Rough figures, taken from calculations and perturbed at random

We ran approximate HSE06 on the first-neighbour pair formed by a single Sr atom replacing La and the H_i defect in A-La2O3 (remark: the host may rearrange around Sr_La–H_i(+1)) and found that its distance of the +1/0 level below the conduction band is 4.63 eV.

We ran approximate HSE06 on a vacancy on the silicon site in 4H-SiC (remark: v_Si can rearrange into a lower defect) and found that its -2/-3 transition level relative to the CBM (downward) is -0.08 eV.

When the Zn-on-Al substitution next to N substituting for O in α-Al2O3 in R-3c is calculated with approximate HSE06, the transition level below conduction band (0/-1) is 6.22 eV.

We ran approximate HSE06 on N at an interstitial site paired with a single Ga atom replacing Al at nearest-neighbour distance in wurtzite AlN and found that its transition level below conduction band (+3/+2) is 5.23 eV.

We ran approximate HSE06 on Bi substituting for Si paired with an interstitial Si atom at nearest-neighbour distance in c-Si and found that its 0/-1 transition level relative to the CBM (downward) is 0.63 eV.

We ran approximate HSE06 on substitutional Mn on the Ga site next to Li on the Ga sublattice in wurtzite GaN and found that its distance of the -2/-3 level below the conduction band is 0.61 eV.

We ran approximate HSE06 on the nearest-neighbour pair of the B_Si substitutional defect and Al substituting for Si in Si2N2O in Cmc21 and found that its +1/0 thermodynamic level below the CBM is 6.15 eV.

When the nearest-neighbour configuration of one H atom in an interstitial position and Si at a site normally held by Sc in cubic Sc2O3 is calculated with approximate HSE06, the ε(+2/0) measured down from the conduction band edge is 2.33 eV.

We ran approximate HSE06 on a vacancy of Zr next to interstitial H in monoclinic ZrO2 in P21/c (remark: the host may rearrange around v_Zr–H_i(0)) and found that its transition level below conduction band (0/-3) is 3.81 eV.

We ran approximate HSE06 on a complex of H at an interstitial site and Al on the Ti sublattice at nearest-neighbour separation in rutile TiO2 (remark: sensitive to the host's soft mode) and found that its transition level below conduction band (0/-1) is 0.05 eV.